Machine-learning estimates for materials that may not exist

ML-r2SCAN predicts that the (010) surface of Mo2Sb in Pbcn has a work function of 4.39 eV.
ML-r2SCAN gives the (10-11) surface of HfTiCSb in P-6m2 a work function of 3.97 eV.
ML-r2SCAN gives a (20-21) slab of HfY2Ga6 in P6/mmm a work function of 4.15 eV.
ML-r2SCAN+rVV10 gives a (100) slab of Ti21N23 in P4/mmm a work function of 3.27 eV.